Task: estimate the ML-hybrid DFT (HSE06) result for a (10-2) slab of TlNbSrSe3S2 [P21] (from the bulk band edges).
Answer: ionization potential 5.6 eV

Task: estimate the ML-DFT (r2SCAN) result for Ni12B14O33 [I-4].
Answer: shear modulus 107 GPa

Q: What does ML-r²SCAN+rVV10 give for a (011) slab of K2As2P [Fmmm] (from the bulk band edges)?
A: The ionization potential is 2.8 eV.

Q: What does ML-DFT (r2SCAN) give for a-Al0.77La0.18Ca0.05O1.475 (remark: a learned potential made the glass)?
A: The static dielectric constant is 12.

Q: What does ML-r²SCAN, quasi-harmonic to first order give for melilite-type ZnBa2Ge2O7?
A: The mean linear thermal expansion at 300 K by r2SCAN is 9 10⁻⁶/K.

Q: What does ML-DFT (r2SCAN) give for a (001) slab of AgMg2La8 [C2/m]?
A: The work function is 3.0 eV.

Task: estimate the ML-DFT (r2SCAN) result for In4Sc4Sr3S12 [P2/m].
Answer: electron effective mass 0.9 m_e

Task: estimate the ML-r²SCAN+rVV10 result for Fe(110) on Li3PO4(010) (lithiophosphate type) (remark: this method failed a lab check).
Answer: work of separation 0.7 J/m²

Task: estimate the ML-DFT (r2SCAN) result for barium gallate [P-4m2].
Answer: electron effective mass 0.4 m_e

Task: estimate the ML-r²SCAN+rVV10 result for cobalt chloride [C2/c] (at 300 K).
Answer: isotopically pure lattice thermal conductivity 2.6 W/(m K)

Q: What does ML-hybrid DFT (HSE06) give for Y_Si in yttrium disilicate [C2/m] (remark: further charges may be stable)?
A: The transition level above valence band (+1/0) is 0.4 eV.

Task: estimate the ML-DFT (r2SCAN) result for the (150) surface of Hf3ZnO [Cmcm].
Answer: work function 3.8 eV

Q: What does ML-hybrid DFT (HSE06) give for MgPbTeO6 [P-31c]?
A: The electronic permittivity is 4.1.

Q: What does ML-DFT (r2SCAN) give for V_Zn⁰ in Zn4As6ON12 [I-43m] (Zn-rich)?
A: The formation energy is 5.1 eV.

Q: What does ML-r²SCAN+U and HSE06 give for CdS2O5 [C2/c]?
A: The static dielectric constant is 7.

Task: estimate the ML-r²SCAN with HSE06's shift result for amorphous Bi58In36S6 (remark: a learned potential made the glass; this method failed a lab check).
Answer: estimated Tauc gap 0.6 eV